Estimated by a model fitted to DFT

Formula; Method; Remark; Work of separation per unit area [J/m2]
Pm-3m YMg(100) on R-3m KLaO2(0001); ML-predicted r2SCAN+rVV10; this method failed a lab check: work of separation; 0.26
Fm-3m LaSe(100)/F-43m NdPdBi(100) junction; ML-predicted r2SCAN+rVV10; this method failed a lab check: work of separation; 1.17